Machine-learning estimates for known or invented materials (not first-principles results).

1. monoclinic Au8 In1 Rh2 (C2/m, no. 12): ML-r²SCAN highest plasma frequency 5.02 eV
2. monoclinic Mn2 Se6 Ti1 (C2/m, no. 12): ML-r²SCAN+rVV10 highest plasma frequency 1.11 eV
3. triclinic Co1 Fe21 Ir7 Nb2 Ni14 (P1, no. 1): ML-r²SCAN highest plasma frequency 3.24 eV
4. monoclinic Ac4 N1 P1 Te2 (P2/m, no. 10): ML-r²SCAN+rVV10 highest plasma frequency 2.91 eV
5. hexagonal C1 Ni1 Pt1 Y2 (P-6m2, no. 187): ML-r²SCAN highest plasma frequency 4.69 eV
6. Nb15Al2Si3Ni60 (P1): ML-r²SCAN highest plasma frequency 1.87 eV
7. hexagonal Ni1 Zn1 Zr1 (P-62m, no. 189): ML-r²SCAN highest plasma frequency 4.81 eV
8. triclinic Al7 C3 Ce4 Nb4 (P-1, no. 2): ML-r²SCAN highest plasma frequency 1.94 eV
9. Mg2CoPd (I4/mmm): ML-r²SCAN highest plasma frequency 4.53 eV
10. tetragonal Ba2 Fe1 Ni3 P4 (P4/mbm, no. 127): ML-r²SCAN highest plasma frequency 3.00 eV
11. rhombohedral Au1 B2 Cu2 Pt7 (R-3m, no. 166): ML-r²SCAN highest plasma frequency 5.62 eV
12. tetragonal Ca2 Mg1 Pd4 Pt3 (P-4m2, no. 115): ML-r²SCAN highest plasma frequency 3.91 eV